# Neural-network predictions

## Si2Ge2C in C2/m
ML-r2SCAN results
enthalpy of formation: 0.09 eV/atom